Machine-learning estimates, not calculations

Formula & Functional & Remark & Work of separation per unit area [J m-2] \\
\hline
ZrTe (11-20)/NbRu (111) interface & ML-predicted r2SCAN+rVV10 & - & 3.17 \\
MnPd (110)/Si (110) interface & ML-predicted r2SCAN+rVV10 & this method failed a lab check: work of separation & 2.98 \\
RuO2 (101)/hexagonal NbN (10-10) interface & ML-predicted r2SCAN+rVV10 & - & 1.14 \\
CuCl (100)/AlGa3N4 (010) [wurtzite (11-20)] interface & ML-predicted r2SCAN+rVV10 & - & 1.25 \\
NdCd (100)/Sr2NBr (0001) interface & ML-predicted r2SCAN+rVV10 & this method failed a lab check: work of separation & 0.7 \\
Fm-3m Co(110) on P63/mmc Ti2GaC(10-10) & ML-predicted r2SCAN+rVV10 & - & 2.47 \\
R-3m RbSmO2(10-11) on Fd-3m Si(111) & ML-predicted r2SCAN+rVV10 & - & 0.98 \\
RbHoO2 (10-14)/Cd2GeAs4 (001) interface & ML-predicted r2SCAN+rVV10 & - & 0.62 \\
MoSi2 (110)/Hf2N2S (0001) interface & ML-predicted r2SCAN+rVV10 & this method failed a lab check: work of separation & 1.74 \\
Ca2PI (0001)/SrMg2Bi2 (0001) interface & ML-predicted r2SCAN+rVV10 & - & 0.22 \\
Ni3N (10-11)/NiB (010) interface & ML-predicted r2SCAN+rVV10 & - & 4.11 \\
Fm-3m VN(100) on Pnnm Pd2B(110) & ML-predicted r2SCAN+rVV10 & - & 1.68 \\